Properties predicted by machine learning.

Task: estimate the ML-r2SCAN result for the (01-15) surface plane of rhombohedral Ra3(PO4)2 [R-3m, rhombohedral] (from the bulk band edges).
Answer: ionization potential (IP) 6.13 eV

Q: What does ML-r2SCAN give for the (11-20) surface plane of rhombohedral sodium indate [R-3m, rhombohedral] (from the bulk band edges)?
A: The ionization potential (IP) is 5.59 eV.

Q: What does ML-HSE06 give for the (0 0 1) surface plane of orthorhombic CaPrB2H11 [Pbcn, orthorhombic] (from the bulk band edges) (remark: 4f levels left out)?
A: The ionization potential (IP) is 7.30 eV.

Q: What does ML-HSE06 give for the (0 1 1) surface plane of triclinic Mn3As4(C2H4)2(OH)2S8 [P-1, triclinic] (from the bulk band edges)?
A: The ionization potential (IP) is 5.84 eV.

Task: estimate the ML-r2SCAN result for the (2 3 0) surface plane of orthorhombic copper vanadium selenide [Pmn21, orthorhombic] (from the bulk band edges).
Answer: ionization potential (IP) 5.20 eV

Task: estimate the ML-HSE06 result for the (2 0 -1) surface plane of monoclinic KSnSbTe3 [P21/m, monoclinic] (from the bulk band edges).
Answer: ionization potential (IP) 4.26 eV

Q: What does ML-r2SCAN+rVV10 give for the (11-20) surface plane of rhombohedral GaAlSb2 [R3m, rhombohedral] (from the bulk band edges)?
A: The ionization potential (IP) is 4.84 eV.

Q: What does ML-HSE06 give for the (0 0 1) surface plane of monoclinic CdAl4O7 [C2/c, monoclinic] (from the bulk band edges)?
A: The ionization potential (IP) is 8.30 eV.

Task: estimate the ML-HSE06 result for the (001) surface of Sr3SeO2 [Immm] (from the bulk band edges).
Answer: ionization potential (IP) 4.30 eV

Q: What does ML-HSE06 give for the (0 0 1) surface plane of beta-sodium monouranate [Pbca, orthorhombic] (from the bulk band edges)?
A: The ionization potential (IP) is 5.57 eV.

Task: estimate the ML-HSE06 result for the (10-10) surface plane of hexagonal Ca5As3F [P63/mcm, hexagonal] (from the bulk band edges).
Answer: ionization potential (IP) 3.96 eV

Q: What does ML-HSE06 give for the (0001) surface plane of rhombohedral Cs5CuBi2 [R-3m, rhombohedral] (from the bulk band edges)?
A: The ionization potential (IP) is 2.05 eV.

Q: What does ML-HSE06 give for the (1 0 1) surface plane of orthorhombic NdAsTe [Pnma, orthorhombic] (from the bulk band edges) (remark: 4f levels left out)?
A: The ionization potential (IP) is 4.22 eV.

Q: What does ML-HSE06 give for the (1 0 -1) surface plane of monoclinic AsSe2 [C2/m, monoclinic] (from the bulk band edges)?
A: The ionization potential (IP) is 5.37 eV.

Task: estimate the ML-HSE06 result for the (01-12) surface plane of rhombohedral FeMoO3 [R-3, rhombohedral] (from the bulk band edges).
Answer: ionization potential (IP) 5.01 eV

Q: What does ML-HSE06 give for the (1 1 0) surface plane of monoclinic NdMoN3 [C2/c, monoclinic] (from the bulk band edges) (remark: 4f levels left out)?
A: The ionization potential (IP) is 5.89 eV.

Task: estimate the ML-HSE06 result for the (40-1) surface of ZnGe(VO4)2 [C2/m] (from the bulk band edges).
Answer: ionization potential (IP) 9.37 eV

Q: What does ML-HSE06 give for the (010) surface of Na2Ti2O5 [C2/m] (from the bulk band edges)?
A: The ionization potential (IP) is 6.65 eV.

Q: What does ML-HSE06 give for the (1 0 -2) surface plane of monoclinic SrBaSiO4 [P21/m, monoclinic] (from the bulk band edges)?
A: The ionization potential (IP) is 5.00 eV.

Q: What does ML-HSE06 give for the (1 0 1) surface plane of monoclinic BaYCuSe3 [P21, monoclinic] (from the bulk band edges)?
A: The ionization potential (IP) is 5.58 eV.

Task: estimate the ML-r2SCAN+rVV10 result for the (100) surface of Ca3SbP [Pnma] (from the bulk band edges).
Answer: ionization potential (IP) 2.79 eV

Task: estimate the ML-r2SCAN+U result for the (10-11) surface plane of rhombohedral Rb14Fe17O32 [R32, rhombohedral] (from the bulk band edges).
Answer: ionization potential (IP) 4.10 eV

Task: estimate the ML-r2SCAN result for the (11-20) surface of Y2AgAuS4 [P-6m2] (from the bulk band edges).
Answer: ionization potential (IP) 5.47 eV

Task: estimate the ML-HSE06 result for the (0 1 0) surface plane of triclinic YBi7Mo4O24 [P1, triclinic] (from the bulk band edges).
Answer: ionization potential (IP) 7.61 eV